Machine-learning estimates for possibly hypothetical materials (not first-principles results):

We ran an ML model of a learned potential on melt-quenched amorphous Ta0.48La0.28Ti0.24O2.1 and found that its density is 6.09 g/cm³.
We ran ML-r2SCAN with HSE06 band edges on Nb6C5/Ge (110) (remark: this method failed a lab check) and found that its electron barrier is 0.48 eV.
When a dilute Ni solute in Cu (Fm-3m) is calculated with ML-r2SCAN meta-GGA, the heat of solution from its element is 0.08 eV.
We ran ML-r2SCAN with HSE06's shift on melt-quenched amorphous Si0.66Ge0.18Ti0.11Zr0.05O2 (remark: a learned potential made the glass; this method failed a lab check) and found that its estimated Tauc gap is 5.11 eV.
We ran ML-r2SCAN meta-GGA on the (10-13) TlTi3 surface (P63/mmc, hexagonal) and found that its surface energy is 1.68 J/m2.
When P-4m2 AlInAs2 (112) [zincblende (110)] on P63/mmc Ta2GaC (0001) is calculated with ML-r2SCAN+rVV10 (remark: this method failed a lab check), the work of separation is 3.00 J/m².
We ran ML-HSE06 hybrid DFT on interstitial Sb in GaSb (P63mc) (remark: further charges may be stable) and found that its transition level above valence band (0/-1) is 0.46 eV.
When the (1-10) Al3Y3La3LiSe14 surface (P1, triclinic) is calculated with ML-r2SCAN+rVV10, the ionization energy is 5.58 eV.
When Ti5N6 (Cmcm, orthorhombic) is calculated with ML-GGA-PBEsol, the bulk modulus is 260 GPa.
When the (101) Ag2Al6Te3As4Se surface (C2/m, monoclinic) (from the bulk band edges) is calculated with ML-HSE06 hybrid DFT, the ionization energy is 5.40 eV.
We ran an ML model of the study of a defect (r2SCAN+rVV10, against HSE06's band edges) on interstitial O in Cu3In2AlTe6 (I-42d) (remark: further charges may be stable) and found that its defect's formation energy in mid-gap, under the growth that favours it is 2.90 eV.
When Ga7Fe8CdTe8O48 (P1, triclinic) is calculated with ML-HSE06 hybrid DFT, the energy of formation is -1.35 eV/atom.